Machine-learning estimates, not calculations

According to surrogate r²SCAN+rVV10, cubic TiN(100)/tetragonal SrGa4(112) has an interfacial work of separation of 1.21 J m⁻².
At the surrogate r²SCAN+rVV10 level, Ag(001) on top of W5Si3-structured W5Si3(101) (remark: this method has passed no lab check, and failed one on pairs that react) shows an interfacial work of separation of 2.5 J m⁻².
According to surrogate r²SCAN+rVV10, orthorhombic ZrTe5(010)/trigonal Sm2O2S(0001) (remark: this method failed a lab check: work of separation) has an interfacial work of separation of 0.29 J m⁻².
According to surrogate r²SCAN+rVV10, R-3m RbSmO2(0001) on I41/amd YVO4(100) has an interfacial work of separation of 0.52 J m⁻².
At the surrogate r²SCAN+rVV10 level, orthorhombic Nb3B4(001)/cubic BaMoO3(100) shows an interfacial work of separation of 3.2 J m⁻².
According to surrogate r²SCAN+rVV10, P4/nmm AcOBr(001) on P-3m1 BaMg2P2(10-11) has an interfacial work of separation of 0.23 J m⁻².
At the surrogate r²SCAN+rVV10 level, hexagonal Mo2GaC(0001)/tetragonal CuMnAs(001) shows an interfacial work of separation of 4.41 J m⁻².
According to surrogate r²SCAN+rVV10, tetragonal MnIr(112)/orthorhombic TaNi3(001) has an interfacial work of separation of 4.3 J m⁻².
At the surrogate r²SCAN+rVV10 level, I4/mcm TiSb2(101) on P4/mmm CoPt(101) shows an interfacial work of separation of 2.65 J m⁻².
At the surrogate r²SCAN+rVV10 level, P63/mmc Nb2AlC(0001) on Cmc21 HfGeTe4(010) (remark: this method failed a lab check: work of separation) shows an interfacial work of separation of 2.64 J m⁻².
According to surrogate r²SCAN+rVV10, orthorhombic PtSi(011)/tetragonal Co2B(110) has an interfacial work of separation of 4.26 J m⁻².
At the surrogate r²SCAN+rVV10 level, P63/mcm Zr5Al3C(10-10) on R-3m NaTmS2(10-14) (remark: this method failed a lab check: work of separation) shows an interfacial work of separation of 1.34 J m⁻².
According to surrogate r²SCAN+rVV10, orthorhombic NiGe(011)/cubic ThGe(100) has an interfacial work of separation of 1.93 J m⁻².
According to surrogate r²SCAN+rVV10, Rh(001) on Ta-ended TaB2(0001) (aluminium diboride structure) (remark: this method has passed no lab check, and failed one on pairs that react) has an interfacial work of separation of 6.74 J m⁻².
At the surrogate r²SCAN+rVV10 level, cubic V(110)/hexagonal Ti3Al(10-10) shows an interfacial work of separation of 4.5 J m⁻².
At the surrogate r²SCAN+rVV10 level, cubic Na(111)/InSe(0001) [P-6m2] (remark: this method failed a lab check: work of separation) shows an interfacial work of separation of 0.58 J m⁻².